crystal, space group, system, theory, remark, result
IrRu5, P-62m, (11-21)-oriented surface, ML-r²SCAN, -, surface energy 3.18 J m⁻²
phosphorus in hexagonal close-packed cobalt at 450 K, -, -, ML-r²SCAN, -, Gibbs free energy of grain boundary segregation -0.83 eV
a-B0.5Nb0.36Zr0.14O1.93, -, -, ML-r2SCAN with HSE06's shift, a learned potential made the glass; this method failed a lab check, predicted Tauc gap 4.48 eV
K3Ta(O2)4, I-42m, "Cr on K's site, in the growth that favours it most", ML-r2SCAN with HSE06 band edges, further charges may be stable, defect formation energy at mid-gap 2.96 eV
"SiO2/HfO2 (amorphous, oxide dipole layer with Ac/Sr = 50/50)", -, -, ML-r²SCAN, a learned potential made the glass; this method failed a lab check; the HfO2 is largely crystalline, ΔVt -0.920 V
CuInS4Si, I-4, "silicon on the indium site, growth conditions most conducive to defect formation", ML-r2SCAN+rVV10 with HSE06 band edges, further charges may be stable, defect formation energy at mid-gap 0.67 eV
film of WNi4 on 4H-SiC (0001), -, -, ML-r2SCAN with HSE06 band edges, this method failed a lab check, n-type Schottky barrier height 1.52 eV
Mn2Pd3S6, R-3m, -, ML-r²SCAN, -, K0 45.1 GPa